Estimates for ideal, clean interfaces

Compound	Functional	Remark	Result
Fm-3m Li2Se(111) on Fm-3m GeTe(111)	surrogate r2SCAN+rVV10	-	ideal work of separation (W_sep) 0.46 J m⁻²
rhombohedral PdCoO2(0001) covered by cubic Al(110)	surrogate r2SCAN+rVV10	-	ideal work of separation (W_sep) 4.94 J m⁻²
trigonal Ti3O(0001) covered by hexagonal Ta3AlC2(0001)	surrogate r2SCAN+rVV10	-	ideal work of separation (W_sep) 5.64 J m⁻²
cubic LaTe(100) covered by orthorhombic NiSb2(101)	surrogate r2SCAN+rVV10	-	ideal work of separation (W_sep) 1.42 J m⁻²
cubic AgBr(100) covered by cubic Cu3NbSe4(100)	surrogate r2SCAN+rVV10	-	ideal work of separation (W_sep) 0.78 J m⁻²
tetragonal In(001) covered by cubic Ta(110)	surrogate r2SCAN+rVV10	-	ideal work of separation (W_sep) 2.69 J m⁻²
cubic Al(110) covered by rhombohedral As(0001)	surrogate r2SCAN+rVV10	-	ideal work of separation (W_sep) 0.75 J m⁻²
cubic NiMnSb(100) covered by hexagonal TaB2(0001)	surrogate r2SCAN+rVV10	-	ideal work of separation (W_sep) 3.96 J m⁻²
tetragonal Cu2ZnSnS4(001) covered by cubic HgF2(100)	surrogate r2SCAN+rVV10	-	ideal work of separation (W_sep) 1.18 J m⁻²
cubic ScAl3(100) covered by hexagonal AlB2(10-11)	surrogate r2SCAN+rVV10	-	ideal work of separation (W_sep) 2.34 J m⁻²
hexagonal WC(10-10) covered by cubic LuMg(110)	surrogate r2SCAN+rVV10	-	ideal work of separation (W_sep) 4.05 J m⁻²
cubic AlAs(100) covered by tetragonal Pd4S(001)	surrogate r2SCAN+rVV10	this method failed a lab check: work of separation	ideal work of separation (W_sep) 2.91 J m⁻²
cubic ZrIr3(111) covered by rhombohedral PtCoO2(0001)	surrogate r2SCAN+rVV10	-	ideal work of separation (W_sep) 6.3 J m⁻²
P63/m Nb3S4(11-20) on Pnnm RuSb2(010)	surrogate r2SCAN+rVV10	this method failed a lab check: work of separation	ideal work of separation (W_sep) 0.86 J m⁻²
P3121 GeO2(10-10) on R-3c InF3(01-12)	surrogate r2SCAN+rVV10	-	ideal work of separation (W_sep) 2.46 J m⁻²
P63mc ZnO(10-10) on P42/nmc ZrO2(001)	surrogate r2SCAN+rVV10	-	ideal work of separation (W_sep) 1.4 J m⁻²
orthorhombic OsSb2(110) covered by cubic VIr3(110)	surrogate r2SCAN+rVV10	this method failed a lab check: work of separation	ideal work of separation (W_sep) 2.94 J m⁻²
cubic TmMg(100) covered by monoclinic Nb2Se(001)	surrogate r2SCAN+rVV10	-	ideal work of separation (W_sep) 2.19 J m⁻²
F-43m AlAs(110) on Pa-3 PtP2(100)	surrogate r2SCAN+rVV10	-	ideal work of separation (W_sep) 1.7 J m⁻²
hexagonal Nb5N6(0001) covered by tetragonal CrO2(101)	surrogate r2SCAN+rVV10	-	ideal work of separation (W_sep) 3.49 J m⁻²
cubic Co2FeAl(100) covered by trigonal Ni2In3(01-11)	surrogate r2SCAN+rVV10	-	ideal work of separation (W_sep) 2.84 J m⁻²
monoclinic Ni3Sn4(001) covered by orthorhombic CaTi2O4(010)	surrogate r2SCAN+rVV10	-	ideal work of separation (W_sep) 1.6 J m⁻²
rhombohedral YOF(0001) covered by tetragonal SnO2(110)	surrogate r2SCAN+rVV10	-	ideal work of separation (W_sep) 1.09 J m⁻²
orthorhombic Nb2C(100) covered by hexagonal AlB2(10-12)	surrogate r2SCAN+rVV10	-	ideal work of separation (W_sep) 3.7 J m⁻²
cubic Cu(110) covered by cubic LiGa(111)	surrogate r2SCAN+rVV10	-	ideal work of separation (W_sep) 2 J m⁻²
orthorhombic CuSbS2(001) covered by orthorhombic TiGe2(111)	surrogate r2SCAN+rVV10	this method failed a lab check: work of separation	ideal work of separation (W_sep) 0.65 J m⁻²
P-421c Pd4Se(110) on P-6m2 WC(10-11)	surrogate r2SCAN+rVV10	-	ideal work of separation (W_sep) 4.37 J m⁻²
cubic Pt(110) covered by hexagonal AuSn(10-11)	surrogate r2SCAN+rVV10	-	ideal work of separation (W_sep) 3.2 J m⁻²
Cu3Au(111) in contact with B-terminated HfB2(0001)	surrogate r2SCAN+rVV10	this method has passed no lab check, and failed one on pairs that react	separation work 3.61 J m⁻²
tetragonal FePt(101) covered by cubic NdCd(111)	surrogate r2SCAN+rVV10	-	ideal work of separation (W_sep) 3.23 J m⁻²
hexagonal LiO(0001) covered by rhombohedral In6WO12(11-20)	surrogate r2SCAN+rVV10	-	ideal work of separation (W_sep) 1.39 J m⁻²
Pna21 BiInO3(110) on F-43m TiPtGe(100)	surrogate r2SCAN+rVV10	-	ideal work of separation (W_sep) 1.67 J m⁻²